Please note that all values here are machine-learned estimates of the indicated method's results, not actual calculations or measurements. Some random noise has been added.

ML-predicted hybrid DFT (HSE06) puts the association energy (energy cost of separating the pair) for neutral defects for a sodium–carbon defect pair (Na_i–C_Ti) in anatase titania at about 1.3 eV.
In the case of Te on P's site next to interstitial Zr in zinc-blende GaP (F-43m), the E$_{b}$ (positive if bound) for neutral defects from ML-predicted hybrid DFT (HSE06) is 0.2 eV.
In ML-predicted hybrid DFT (HSE06), the complex binding energy for neutral pair from neutral constituents (positive if bound) associated with a defect pair of a substitutional Ta dopant and Zr at an interstitial site in diamond-cubic germanium is about 1.5 eV.
The ML-predicted DFT (r2SCAN) value of the dopant segregation energy for the Se-on-Ge substitution at the junction of CaSi and Ge(110) (remark: an idealized interface) is -2.2 eV.
The ML-predicted hybrid DFT (HSE06) capture energy (drop in energy on adding one neutral interstitial to the neutral cluster) for the H_i defect added to the Ga3V complex in diamond cubic Si is 2.5 eV.
The value we adopt for the ML-predicted hybrid DFT (HSE06) total neutral-cluster binding energy of a monovacancy with two Te and two Al substituted in its first shell in silicon-I is about 7.6 eV.
The value we adopt for the ML-predicted DFT (r2SCAN) dopant segregation energy (positive if the dopant prefers the semiconductor interior to every interface site) of the P-on-Si substitution at the buried interface of a-Ti0.6Zn0.4O1.6-covered SiGe(001) (remark: an idealized interface; a learned potential made the glass) is -0.9 eV.
With exchange and correlation described by ML-predicted DFT (r2SCAN), the work of separation after relaxation for a film of Co(0001) on Y2O3(110) with an amount of Cr equivalent to 2/3 ML at the interface (remark: not checked against measurements) is 1.8 J/m².
The neutral-interstitial binding energy for germanium (Ge) containing an interstitial N atom attached to the vacancy-centred C4V cluster, according to ML-predicted hybrid DFT (HSE06), is about 2.83 eV.
With the ML-predicted hybrid DFT (HSE06) functional, the trap binding energy (last interstitial only, all species neutral, positive if trapped) for the S2V cluster in elemental silicon with an extra Cr atom between lattice sites attached works out to 1.4 eV.
Applied to a complex of substitutional Bi on the Ge site and substitutional S on the Ge site in zinc blende SiGe (F-43m, an ordered alloy), ML-predicted hybrid DFT (HSE06) gives the complex binding energy for neutral defects (isolated defects minus complex) as about 0.3 eV.
If ML-predicted DFT (r2SCAN) is used for interstitial B placed at the Pd3B-on-Si(001) interface (remark: an idealized interface), the resulting dopant segregation energy (best interface site relative to the semiconductor interior, negative if the interface is preferred) is -2.93 eV.
